1. junction between InAlP (In fraction 0.6875) and In0.5625Al0.1875Ga0.25As, pseudomorphic on GaAs0.75Sb0.25(110): ML-HSE06 + SOC (remark: this method failed a lab check) band offset VBM(first layer) − VBM(second layer) -0.63 eV
2. Pmc21 AlInN2 (100) [wurtzite (11-20)]/Fm-3m Rb2PtCl6 (111) junction: ML-r2SCAN+rVV10 with HSE06 band edges band offset VBM(film) − VBM(substrate) 1.70 eV
3. Pca21 ZrO2 (110)/F-43m AlAs (110) junction: ML-r2SCAN+rVV10 with HSE06 band edges band offset VBM(film) − VBM(substrate) -3.57 eV
4. a-Se-S-Ga-Ge (21 at.% S, 16 at.% Ga and 13 at.% Ge, balance Se): ML-r2SCAN+rVV10 (remark: a learned potential made the glass) energy of formation ΔEf -0.29 eV/atom
5. tin dioxide in Pbcn, In atom occupying a Sn lattice site: ML-r2SCAN with HSE06 band edges (remark: further charges may be stable) (+/0) CTL above the VBM 0.52 eV
6. melt-quenched amorphous gallium silicon tin zirconium oxide (Si/(Ga+Si+Sn+Zr) = 0.29, Sn/(Ga+Si+Sn+Zr) = 0.2, Zr/(Ga+Si+Sn+Zr) = 0.18): ML-r2SCAN+rVV10 (remark: a learned potential made the glass) energy of formation ΔEf -2.50 eV/atom
7. BaCaS2 in P4/mmm: ML-r2SCAN+rVV10 B0 53 GPa
8. CoSbO3 in Pnma, neutral vacant Co site, Co-rich: ML-r2SCAN+U ΔEf 2.80 eV
9. CaNiAgSn in Cmcm: ML-r²SCAN room-temperature resistivity 19.1 μΩ-cm
10. FrAuNpTe3 in Cmcm, Fr antisite on the Au site, in the growth that favours it most: ML-r2SCAN+rVV10 with HSE06 band edges (remark: further charges may be stable) defect formation energy E^f for a mid-gap Fermi level 2.82 eV
11. La3GaP4 in Pmc21: ML-r2SCAN+rVV10 elastic shear modulus 39.7 GPa
12. Ca3Ir4Ge4 in Immm, neutral vacant Ir site, Ir-rich: ML-r²SCAN ΔEf 1.10 eV
13. Na3LiTa4N8 in Cm: ML-r²SCAN elastic shear modulus 89 GPa
14. AlSnAsO6 in P-31c: ML-r²SCAN electron effective mass 0.29 m_0
15. LaMoN3 in P31c: ML-r²SCAN E_f -1.04 eV/atom
16. CoAl6O2 in Ibam: ML-r²SCAN E_f -1.11 eV/atom
17. Pmc21 ScAlN2 (100) [wurtzite (11-20)]/C2/c BiVO4 (010) stack: ML-r2SCAN+rVV10 (remark: this method failed a lab check) separation work 2.10 J m⁻²
18. Sc2ReAl3(12-32) surface in R-3m: ML-r2SCAN+rVV10 work function φ 3.91 eV
19. PdTe3(01-12) surface in R-3m: ML-r2SCAN+rVV10 surface energy 0.43 J m⁻²
20. ScAlTeO6 in P42nm: ML-r2SCAN+rVV10 elastic shear modulus 116 GPa
21. junction between β-(Al0.25Ga0.75)2O3 and β-Al0.5In0.25Ga1.25O3, pseudomorphic on β-Al0.75Ga1.25O3(001): an ML model of a dielectric-dependent hybrid + SOC (remark: this method failed a lab check) band offset CBM(second layer) − CBM(first layer) -0.25 eV
22. LaSn3 on AlP(110): ML-r²SCAN γ_int 0.54 J m⁻²
23. SrYMnVB2O9 in Pnma: ML-r2SCAN+U and HSE06 static εr 12.0
24. C9H9Cl3 in P-6m2: ML-r2SCAN+rVV10 mh* 4.0 m_0
25. Y5HfN6(111) surface in C2/m: an ML model of the study of adsorption in HSE06 (starting from r2SCAN's structures) energy of oxygen adsorption with the Heyd–Scuseria–Ernzerhof (HSE06) functional -1.13 eV
26. Mo4Cr4Tc4Si23 in P1: ML-r²SCAN B0 211 GPa
27. monolayer MoSi2N4 on Ir(110): ML-r2SCAN+rVV10 rigid work of separation 0.77 J m⁻²
28. ScPuO2 in P4/mmm: ML-r²SCAN room-temperature resistivity 48 μΩ-cm
29. Mg8InBi6 in R-3: ML-r2SCAN+rVV10 E_f -0.23 eV/atom
30. (Cs,Sr)Ox-inserted amorphous SiO2/HfO2 (inserted cations: 75% Cs, 25% Sr): ML-r²SCAN (remark: a learned potential made the glass; this method failed a lab check; the HfO2 is largely crystalline) shift in threshold voltage -2.056 V
31. Sr2UZnSi2As2O13 in P21/c: ML-r²SCAN isotopically pure average lattice thermal conductivity at 300 K (r2SCAN, BTE) 1.46 W/(m·K)
32. ZnCuAu4O8 in P-3m1: ML-HSE estimated band gap 2.31 eV